iron in contact with zinc telluride (001) by ML-r2SCAN with HSE06 band edges (remark: this method failed a lab check) => p-type Schottky barrier 0.6 eV
MoNi4 in contact with silicon(001) by ML-r2SCAN with HSE06 band edges (remark: this method failed a lab check) => p-type Schottky barrier 0.5 eV
Mo2B on InAlP2(001) by ML-r2SCAN with HSE06 band edges (remark: this method failed a lab check) => p-type Schottky barrier 1.2 eV
AuGa on Si(110) by ML-r2SCAN with HSE06 band edges (remark: this method failed a lab check) => p-type Schottky barrier 0.4 eV
ZrNi3 in contact with c-BN(110) by ML-r2SCAN with HSE06 band edges (remark: this method failed a lab check) => p-type Schottky barrier 2.8 eV
YAg in contact with germanium(110) by ML-r2SCAN with HSE06 band edges (remark: this method failed a lab check) => p-type Schottky barrier 0.2 eV
Lu5Si3 on Si(111), with segregated Pt by ML-r2SCAN with HSE06 band edges (remark: this method failed a lab check) => p-type Schottky barrier 0.8 eV
La2Ni3 in contact with germanium(111) by ML-r2SCAN with HSE06 band edges (remark: this method failed a lab check) => p-type Schottky barrier 0.2 eV
VNi3 in contact with indium arsenide (001) by ML-r2SCAN with HSE06 band edges (remark: this method failed a lab check) => p-type Schottky barrier 0.6 eV
TaV2 in contact with SiGe(001) by ML-r2SCAN with HSE06 band edges (remark: this method failed a lab check) => p-type Schottky barrier 0.4 eV
NbIr3 on InAlP2(001) by ML-r2SCAN with HSE06 band edges (remark: this method failed a lab check) => p-type Schottky barrier 1.2 eV
VRh on ZnTe(110) by ML-r2SCAN with HSE06 band edges (remark: this method failed a lab check) => p-type Schottky barrier 0.9 eV
magnesium in contact with gallium nitride (0001) by ML-r2SCAN with HSE06 band edges (remark: this method failed a lab check) => p-type Schottky barrier 2.4 eV
dicobalt silicide in contact with AlGaN2(10-10) by ML-r2SCAN with HSE06 band edges (remark: this method failed a lab check) => p-type Schottky barrier 2.4 eV
gadolinium diboride in contact with gallium antimonide (001) by ML-r2SCAN with HSE06 band edges (remark: this method failed a lab check; 4f levels left out) => p-type Schottky barrier 0.3 eV
ScRu on c-BN(110) by ML-r2SCAN with HSE06 band edges (remark: this method failed a lab check) => p-type Schottky barrier 2.9 eV
VAu2 in contact with gallium phosphide (001) by ML-r2SCAN with HSE06 band edges (remark: this method failed a lab check) => p-type Schottky barrier 1.0 eV
ScIn3 in contact with gallium nitride (0001) by ML-r2SCAN with HSE06 band edges (remark: this method failed a lab check) => p-type Schottky barrier 2.4 eV
IrGa in contact with α-Ga2O3(0001) by ML-r2SCAN with HSE06 band edges (remark: this method failed a lab check) => p-type Schottky barrier 3.6 eV
V3Ir in contact with aluminum nitride (0001) by ML-r2SCAN with HSE06 band edges (remark: this method failed a lab check) => p-type Schottky barrier 3.0 eV
niobium diboride in contact with SiGe(110) by ML-r2SCAN with HSE06 band edges (remark: this method failed a lab check) => p-type Schottky barrier 0.4 eV
MgEr in contact with silicon(001), with C segregation by ML-r2SCAN with HSE06 band edges (remark: this method failed a lab check; 4f levels left out) => p-type Schottky barrier 0.9 eV
ruthenium aluminide in contact with SiGe(001) by ML-r2SCAN with HSE06 band edges (remark: this method failed a lab check) => p-type Schottky barrier 0.2 eV
ZrIr2 in contact with AlGaN2(0001) by ML-r2SCAN with HSE06 band edges (remark: this method failed a lab check) => p-type Schottky barrier 2.4 eV
YCu5 on 4H-SiC(000-1) by ML-r2SCAN with HSE06 band edges (remark: this method failed a lab check) => p-type Schottky barrier 1.2 eV
YRh2 in contact with In2AsP(001) by ML-r2SCAN with HSE06 band edges (remark: this method failed a lab check) => p-type Schottky barrier 1.0 eV
PdBi2 on AlN(000-1) by ML-r2SCAN with HSE06 band edges (remark: this method failed a lab check) => p-type Schottky barrier 2.1 eV
Mo3S4 in contact with silicon(110), with Al segregation by ML-r2SCAN with HSE06 band edges (remark: this method failed a lab check) => p-type Schottky barrier 0.7 eV
Lu5Si3 on β-Ga2O3(001) by ML-r2SCAN with HSE06 band edges (remark: this method failed a lab check) => p-type Schottky barrier 4.4 eV
LaZn in contact with 4H-SiC(000-1) by ML-r2SCAN with HSE06 band edges (remark: this method failed a lab check) => p-type Schottky barrier 1.0 eV
dizirconium silicide in contact with aluminum nitride (0001) by ML-r2SCAN with HSE06 band edges (remark: this method failed a lab check) => p-type Schottky barrier 3.2 eV
PtCoO2 in contact with germanium(001) by ML-r2SCAN with HSE06 band edges (remark: this method failed a lab check) => p-type Schottky barrier 0.2 eV